# Output of a DFT surrogate for known or invented materials

Calculations on the Bi<sub>9</sub>Sb<sub>3</sub>Pb<sub>4</sub>(0 0 1) surface (I-4m2, #119) with ML-r2SCAN+rVV10 yield a surface energy σ of 0.4 J/m².
Calculations on Mg6Ni4Mn5O20 (C2) with ML-r2SCAN+U yield a predicted VBM–CBM gap of 2.0 eV.
Calculations on the Ti<sub>11</sub>N<sub>12</sub>(2 1 -1) surface (P-1, #2) with ML-r2SCAN yield a WF of 2.9 eV.
With ML-r2SCAN, we obtain for a-TaMoB (atomic ratio Ta:Mo:B = 16:11:73) (remark: a learned potential made the glass) a material density of 8.8 g/cm³.
Calculations on the Sr<sub>0.5</sub>Ba<sub>0.5</sub>ZrO<sub>3</sub>/LaSc<sub>0.5</sub>Ga<sub>0.5</sub>O<sub>3</sub> heterojunction, (001) orientation, at the in-plane lattice constant of SrZrO<sub>3</sub> with an ML model of a dielectric-dependent hybrid + SOC (remark: this method failed a lab check) yield a valence band offset E<sub>v</sub>(Ba<sub>0.5</sub>Sr<sub>0.5</sub>ZrO<sub>3</sub>) − E<sub>v</sub>(LaGa<sub>0.5</sub>Sc<sub>0.5</sub>O<sub>3</sub>) of -0.5 eV.
Calculations on CuCo<sub>3</sub>Al<sub>5</sub>Nb (P4/mmm, #123) with ML-r2SCAN yield a compression modulus of 161 GPa.
With ML-r2SCAN+rVV10, we obtain for Cs3InBr4 (I4/mmm) an effective mass of electrons of 0.5 m₀.
With ML-r2SCAN, we obtain for a film of Tm<sub>3</sub>V on a-ZrO<sub>2</sub> (remark: a learned potential made the glass; this method failed a lab check) an effective workfunction Φ<sub>eff</sub> of 3.6 eV.